Machine-learning estimates, not calculations

With surrogate HSE06, we obtain for Re_Si bound to a nearest-neighbour Si vacancy in the +1 charge state in Si (space group Fd-3m) (diamond-cubic) a long-range migration barrier of 1.99 eV. With estimated HSE06, we obtain for C substituting for S next to the Te-on-S substitution in 2H-WS2 (space group P63/mmc) an association energy for C_S(-1) + Te_S(0) → C_S–Te_S(-1) of 0.23 eV. With surrogate HSE06, we obtain for the Be_i-N_i complex in beta-Ga2O3 (space group C2/m) (remark: shallow levels aren't counted) a transition level above valence band (+3/+1) of 1.4 eV. Calculations on a complex of a Cu_Sn substitution and a La atom occupying a Sn site in rutile SnO2 with surrogate HSE06 yield a neutral-state association energy of 1.49 eV. Calculations on Mo on Al's site next to Zr on Al's site in alpha-Al2O3 (space group R-3c) with surrogate HSE06 (remark: shallow levels aren't counted) yield a thermodynamic -2/-3 level above the valence band of 7.88 eV. Calculations on a complex of an extra F atom between lattice sites and Cl on the O sublattice at nearest-neighbour separation in rutile TiO2 with surrogate HSE06 yield a pair binding energy at total charge +2 of 0.46 eV. Calculations on a nearest-neighbor pair of interstitial nickel and zinc on the zirconium site in monoclinic ZrO2 with ML-predicted HSE06 (remark: shallow levels aren't counted) yield a distance of the +1/0 level below the conduction band of 3.85 eV. Calculations on Ca in place of one Ga atom paired with interstitial Cu in wurtzite GaN (space group P63mc) with surrogate HSE06 yield a complex binding energy with E_F at the valence band's top of 0.91 eV. With surrogate r2SCAN, we obtain for Cr(Si) diffusing via V(Si) in the -1 charge state in SiC (space group P63mc) (4H) a hopping barrier for long-range diffusion of 4.01 eV. Calculations on one Cd atom in place of a host Sn atom and Na on the Sn sublattice on neighbouring sites in alpha-SnO with ML-predicted HSE06 (remark: shallow levels aren't counted) yield a transition level below conduction band (0/-1) of 0.48 eV. Calculations on the Zr-on-Ge substitution next to a single F atom replacing O in rutile GeO2 (space group P42/mnm) with surrogate HSE06 yield a binding energy at E_F = mid-gap of 0.17 eV. With ML-HSE06, we obtain for diffusing Zn interstitials [0] in InGaAs2 (space group P-4m2) (ordered zinc-blende) a migration barrier of 0.52 eV. With ML-predicted HSE06, we obtain for the Sb interstitial with one Mo atom in place of a host Ga atom as its nearest neighbour in zinc-blende GaSb (remark: shallow levels aren't counted) a ε(0/-1) − E_V of 0.72 eV. With ML-HSE06, we obtain for the interstitial I atom in the +1 charge state in BN (zinc-blende) a migration energy of 3.04 eV. With ML-predicted HSE06, we obtain for the F_i defect and a single Zn vacancy side by side in wurtzite ZnO (remark: shallow levels aren't counted) a 0/-1 level, VBM-referenced of 0.89 eV. With surrogate DFT-HSE06, we obtain for a defect pair of substitutional boron and substitutional vanadium in Ge an association energy for neutral pair from neutral constituents (isolated defects minus complex) of 1.05 eV. Calculations on C on N's site next to Te on N's site in β-Si3N4 with ML-estimated HSE06 (remark: shallow levels aren't counted) yield a thermodynamic +2/+1 level above the valence band of 1 eV. Calculations on Ga on In's site next to interstitial Cr in bixbyite In2O3 (space group Ia-3) with surrogate HSE06 yield a pair binding energy (Ga_In(0) + Cr_i(+3) → Ga_In–Cr_i(+3)) of 0.52 eV. Calculations on a complex of C at an O site and a Li_i interstitial in α-quartz SiO2 with ML-HSE06 (remark: shallow levels aren't counted) yield a transition level for +2/+1 relative to the VBM of 1.26 eV. With ML-estimated HSE06, we obtain for Zr in place of one Ga atom next to a F_i interstitial in zinc-blende GaP (space group F-43m) (remark: shallow levels aren't counted) a position of the 0/-1 level above the VBM of 2.19 eV. With ML-estimated r2SCAN, we obtain for interstitial Ru atoms, q = +2 in BAs (space group F-43m) (zinc-blende) an energy barrier for diffusion (excluding formation) of 2.42 eV. Calculations on B migration by the interstitial mechanism in CdTe (space group F-43m) (zinc-blende, charge -1) with ML-predicted r2SCAN yield a hopping barrier for long-range diffusion of 0.77 eV. Calculations on an O vacancy beside a P_O substitution in bixbyite Sc2O3 with ML-estimated HSE06 yield a binding energy of the pair in charge state 0 of 0.81 eV. Calculations on Ca on the Al sublattice paired with the As-on-N substitution at nearest-neighbour distance in wurtzite AlN with surrogate HSE06 (remark: shallow levels aren't counted) yield a +4/+3 thermodynamic level (from VBM) of 0.5 eV.